Surrogate-model predictions

With surrogate r²SCAN+rVV10, we obtain for cubic TiRu(110) deposited on tetragonal ZrO2(100) (remark: this method failed a lab check: work of separation) a work of interfacial separation of 2.1 J/m^2. With surrogate r²SCAN+rVV10, we obtain for delafossite PtCoO2(0001) deposited on rhombohedral Bi(0001) a work of interfacial separation of 2.5 J/m^2. With surrogate r²SCAN+rVV10, we obtain for rhombohedral LaAlO3(0001) deposited on monoclinic SrAl4O7(100) a work of interfacial separation of 2.1 J/m^2. With surrogate r²SCAN+rVV10, we obtain for cubic SrHg(100) deposited on pyrite-type RuTe2(100) (remark: this method failed a lab check: work of separation) a work of interfacial separation of 1.5 J/m^2.